Machine-learning estimates, not calculations

Diffusion of the As(Si)-v(Si) complex in carborundum (P6_3mc, #186) (4H, neutral charge state) was studied in ML-predicted r2SCAN meta-GGA, where its migration barrier equals 4.69 eV.

The Sn(In)-B(In) complex in indium gallium zinc oxide (P2/m, #10) (an ordered alloy) was studied in surrogate HSE06 hybrid DFT (remark: shallow levels aren't counted), where its (+2/+1) double donor level above the valence band equals 0.06 eV.

Within estimated r2SCAN meta-GGA, Cu migration by the interstitial mechanism in C (Fd-3m) (diamond-cubic, charge -1) is found to have a migration barrier of 4.45 eV.

The Be(i)-Ga(Si) complex in elemental silicon was studied in ML-estimated HSE06 hybrid DFT, where its E_b (n-type limit, E_F = E_c, positive if bound) equals 0.15 eV.